Estimates, from a fitted model

# ML-estimated band gap [eV]; ML-estimated thermal conductivity [W/(m K)]; ML-estimated bulk modulus [GPa]
GdGeO3 4.7 5.3 130
In0.58Ga1.42HgSe4 1.8 0.97 38
YSb0.85In0.15Pt 0.29 3.09 120
Sn0.15Ge0.85Se 1.0 0.76 34
Li2In2Si0.99Ge0.01S6 3.6 2.15 35
InHg2NaSe4 1.6 0.63 33
LaYb0.08Ho1.92NbO7 3.8 0.91 130